MgCd3S4 (P-43m), Li on Mg's site, in the growth that favours it most
functional: ML-r2SCAN+rVV10 with HSE06 band edges
remark: further charges may be stable
defect formation energy at the valence band maximum (q = 0): 1.23 eV

Mg2Zn3SeS4 (I-4m2), F on S's site, in the growth that favours it most
functional: ML-r2SCAN with HSE06 band edges
remark: further charges may be stable
defect formation energy at the valence band maximum (q = 0): 2.24 eV

O2 S1 Sb2 (No. 11), antisite sulfur on the antimony sublattice, in the growth that favours it most
functional: ML-r2SCAN with HSE06 band edges
remark: further charges may be stable
defect formation energy at the valence band maximum (q = 0): 2.51 eV

As1 Ga1 (No. 216), silicon-on-gallium substitution, in the growth that favours it most
functional: ML-r2SCAN with HSE06 band edges
remark: further charges may be stable
defect formation energy at the valence band maximum (q = 0): 1.02 eV

chalcopyrite BeSnP₂, antimony-on-tin substitution, in the growth that favours it most
functional: ML-r2SCAN with HSE06 band edges
remark: further charges may be stable
defect formation energy at the valence band maximum (q = 0): 1.52 eV

Al1 In1 P2 (No. 122), native aluminum interstitial, in the growth that favours it most
functional: ML-r2SCAN with HSE06 band edges
remark: further charges may be stable
defect formation energy at the valence band maximum (q = 0): 4.73 eV

O4 P1 Y1 (No. 63), native oxygen interstitial, in the growth that favours it most
functional: ML-r2SCAN with HSE06 band edges
remark: further charges may be stable
defect formation energy at the valence band maximum (q = 0): 3.42 eV

S3 Se1 Zn4 (No. 160), lithium-on-zinc substitution, in the growth that favours it most
functional: ML-r2SCAN with HSE06 band edges
remark: further charges may be stable
defect formation energy at the valence band maximum (q = 0): 0.92 eV

moskvinite KNa₂YSi₆O₁₅, hydrogen interstitial defect, in the growth that favours it most
functional: ML-r2SCAN with HSE06 band edges
remark: further charges may be stable
defect formation energy at the valence band maximum (q = 0): 3.06 eV

Cd1 P4 (No. 14), silicon-on-phosphorus substitution, in the growth that favours it most
functional: ML-r2SCAN with HSE06 band edges
remark: further charges may be stable
defect formation energy at the valence band maximum (q = 0): 0.95 eV

P6 S18 Zn4 (No. 12), hydrogen interstitial defect, in the growth that favours it most
functional: ML-r2SCAN+rVV10 with HSE06 band edges
remark: further charges may be stable
defect formation energy at the valence band maximum (q = 0): 1.73 eV

Sn1 Te6 Ti1 (No. 12), hydrogen interstitial defect, in the growth that favours it most
functional: ML-r2SCAN+rVV10 with HSE06 band edges
remark: further charges may be stable
defect formation energy at the valence band maximum (q = 0): 1.62 eV